Machine-learning estimates, not calculations

## β-gallia, I(O)–Ga(i)
ML-DFT-HSE06 results
remark: shallow levels aren't counted
transition level below conduction band (+4/+2): 0.95 eV